Note: every value here is a machine-learned estimate of the named method's result; none was calculated or measured. Some random noise has been added.

Going by ML-predicted HSE06 hybrid DFT, the association energy (energy cost of separating the pair) for neutral defects for a pair made of Si replacing P and O replacing P in zinc-blende GaP should be 1.6 eV.
With exchange and correlation described by ML-predicted HSE06 hybrid DFT, the complex binding energy (neutral pair from neutral constituents, energy cost of separating the pair) for a defect pair of a nickel interstitial defect and a nitrogen interstitial defect (Ni_i–N_i) in hexagonal La2O3 is 4.3 eV.
The pairing energy for neutral pair from neutral constituents (> 0 is attractive) obtained with ML-predicted HSE06 hybrid DFT for interstitial Na next to interstitial Zn in α-quartz SiO2 (P3221) is 0.38 eV.
Within ML-predicted HSE06 hybrid DFT, the binding energy (energy released on pairing) for neutral pair from neutral constituents for copper at an interstitial site paired with hafnium-site manganese (Cu_i–Mn_Hf) in hafnon (HfO4Si) comes to about 6.6 eV.
The entry for Sc_Al-C_i in zinc blende AlAs records the ML-predicted HSE06 hybrid DFT binding energy Eb for neutral pair from neutral constituents (positive = bound) as about 0.77 eV.
For one Ti atom in place of a host W atom with H on the Se sublattice as its nearest neighbour in 1L WSe₂, ML-predicted HSE06 hybrid DFT gives the neutral-state binding energy as 1.05 eV.
The ML-predicted HSE06 hybrid DFT data give the binding energy of the complex for neutral pair from neutral constituents (positive means attraction) for the As_O-Sb_O associate in zircon-type ZrSiO4 as about 1.7 eV.
The value we adopt for the ML-predicted HSE06 hybrid DFT binding energy (positive if they attract) (between neutral defects) of a Cl atom occupying an As lattice site neighboring the Ti interstitial in CuAu-I ordered In0.5Ga0.5As (P-4m2, #115, an ordered alloy) is 0.3 eV.
In the case of the S_{O}–F_{O} complex in ZrSiO4 (I41/amd, tetragonal), the pairing energy (energy released on pairing) for neutral pair from neutral constituents from ML-predicted HSE06 hybrid DFT is about 0.1 eV.
The ML-predicted HSE06 hybrid DFT association energy (positive if bound) for neutral defects for Ba on Al's site next to S on O's site in α-Al2O3 (R-3c) is about 0.1 eV.
The ML-predicted HSE06 hybrid DFT functional places the binding energy (positive if they attract) (between neutral defects) for an interstitial Zn atom adjacent to As replacing Y (Zn$_{\mathrm{i}}$–As$_{\mathrm{Y}}$) in cubic yttrium(III) oxide at 2.78 eV.
